Estimates, from a fitted model

# ML-estimated thermal conductivity λ [W/(cm K)]; ML-estimated heat of formation [eV/atom]; ML-estimated bulk modulus [GPa]; ML-estimated hardness [HV]; ML-estimated Young modulus [GPa]
Sc₀.₉₆Yb₀.₀₄BO₃ 0.179 -3.37 169 787 209
Ga1 P3 0.058 -0.24 66 725 99
BrF 0.0132 -0.58 9.6 76 15.4
TlAsO2 0.0160 -1.16 24.2 118 33.1
Cu1 O3 Ti1 0.0408 -2.30 90 687 135
KNi2Se3 0.0214 -0.62 29.6 133 34.9
Hf0.99Cu0.01S2 0.074 -1.77 38.4 274 65
GaO 0.201 -1.99 95 512 102
NaLaTe2 0.0158 -1.57 28.0 127 40.5
Si1 Zn2 0.085 -0.06 77 610 125
Si₀.₉₄P₀.₀₆ 0.271 -0.07 89 982 144
Ag1 Pr1 Se2 (Fm3̄m, #225) 0.0092 -1.41 57 139 62
ZnSnP₀.₃₃As₁.₆₇ 0.0249 -0.25 63 482 85
Li2 O5 Sn1 Ti1 0.0321 -2.55 99 703 154
Ba1 F7 Sb1 0.0174 -3.08 35.5 163 51
Au3 Ge2 Tm3 0.056 -0.86 111 419 121
SrFe2GeCO7 0.0189 -2.02 97 439 103
Cr1 Mn1 Se1 0.0390 -0.53 61 273 85
CoCrSe3 0.0223 -0.55 58 419 91
Zn₀.₅₈Fe₀.₄₂S 0.0435 -0.82 67 244 75
Sb1 Sc1 Sn1 0.195 -0.69 68 316 97
K3VSe4 0.0087 -1.14 17.7 96 17.2
Sc₀.₁₈Yb₁.₈₂Si₂O₇ 0.0424 -3.49 151 1066 189
Sr₀.₁₆₈Zn₀.₆₇₂Cd₀.₀₄Mg₀.₁₂Se (F4̄3m, #216) 0.0129 -1.14 55 194 61